Machine-learning estimates, not calculations

P-421c Pd4S(100) on P-43m Cu3VS4(110) / ML-estimated r2SCAN+rVV10 (remark: this method failed a lab check: work of separation) / work of separation: 1.77 J/m^2
Rb2Se (111) (Fm-3m) with a WC (10-11) (P-6m2) overlayer / ML-estimated r2SCAN+rVV10 (remark: this method failed a lab check: work of separation) / work of separation: 0.47 J/m^2
Rh (111)–ZnTiO3 (10−14) interface / ML-estimated r2SCAN+rVV10 (remark: this method failed a lab check: a work of adhesion's change between two substrates) / work of separation: 1.39 J/m^2
Fe3Si (110) (Fm-3m) with a Ni3Ge (110) (Pm-3m) overlayer / ML-estimated r2SCAN+rVV10 / work of separation: 4.59 J/m^2
Fm-3m PtIn2(110) on I4/mcm Cr5B3(112) / ML-estimated r2SCAN+rVV10 / work of separation: 3.03 J/m^2
Y2C (0001) (R-3m) with a LaZn5 (10-10) (P6/mmm) overlayer / ML-estimated r2SCAN+rVV10 / work of separation: 2.39 J/m^2
ZnAl2O4 (100) (Fd-3m) with a Cr3C2 (001) (Pnma) overlayer / ML-estimated r2SCAN+rVV10 (remark: this method failed a lab check: work of separation) / work of separation: 2.95 J/m^2
NiSi (111) (Pnma) with a TiO (20-1) (C2/m) overlayer / ML-estimated r2SCAN+rVV10 / work of separation: 2.74 J/m^2
BaCl2 (100) (Pnma) with a W (100) (Im-3m) overlayer / ML-estimated r2SCAN+rVV10 (remark: this method failed a lab check: work of separation) / work of separation: 0.97 J/m^2
La2O2S (01-11) (P-3m1) with an AlGaN2 (010) (Pmc21) [wurtzite (10-10)] overlayer / ML-estimated r2SCAN+rVV10 / work of separation: 1.04 J/m^2
Pnma YScO3(110) on R-3 ZnPdF6(01-12) / ML-estimated r2SCAN+rVV10 / work of separation: 1.53 J/m^2
YNi2 (100) (Fd-3m) with a Mo5Si3 (100) (I4/mcm) overlayer / ML-estimated r2SCAN+rVV10 / work of separation: 4 J/m^2
Mg4Ta2O9 (0001) (P-3c1) with a FePd (101) (P4/mmm) overlayer / ML-estimated r2SCAN+rVV10 (remark: this method failed a lab check: work of separation) / work of separation: 0.96 J/m^2
Ni3B (001) (Pnma) with a Ti3Se4 (10-10) (P63/m) overlayer / ML-estimated r2SCAN+rVV10 / work of separation: 2.31 J/m^2
MgAu (110) (Pm-3m) with a PdGe (111) (Pnma) overlayer / ML-estimated r2SCAN+rVV10 / work of separation: 2.07 J/m^2
K2S (111) (Fm-3m) with a K2Te (111) (Fm-3m) overlayer / ML-estimated r2SCAN+rVV10 / work of separation: 0.25 J/m^2
I-42d AgAlS2(101) on F-43m ZnSe(100) / ML-estimated r2SCAN+rVV10 / work of separation: 0.79 J/m^2
V (110) (Im-3m) with a V2C (111) (Pbcn) overlayer / ML-estimated r2SCAN+rVV10 / work of separation: 5.18 J/m^2
GaN (10-10) (P63mc) with a LaZn5 (10-10) (P6/mmm) overlayer / ML-estimated r2SCAN+rVV10 (remark: this method failed a lab check: work of separation) / work of separation: 2.57 J/m^2
RbLaO2 (0001) (R-3m) with an Al (111) (Fm-3m) overlayer / ML-estimated r2SCAN+rVV10 (remark: this method failed a lab check: work of separation) / work of separation: 0.32 J/m^2
LaSF (101) (P4/nmm) with a NbIr (110) (P4/mmm) overlayer / ML-estimated r2SCAN+rVV10 (remark: this method failed a lab check: work of separation) / work of separation: 2.24 J/m^2
WN (10-10) (P-6m2) with a PtIn2 (110) (Fm-3m) overlayer / ML-estimated r2SCAN+rVV10 / work of separation: 1.1 J/m^2
ZnO (0001)A (P63mc) with a VNi3 (101) (I4/mmm) overlayer / ML-estimated r2SCAN+rVV10 (remark: this method failed a lab check: work of separation) / work of separation: 3.8 J/m^2
Fm-3m Au(111) on Fm-3m ThN(111) / ML-estimated r2SCAN+rVV10 / work of separation: 3.41 J/m^2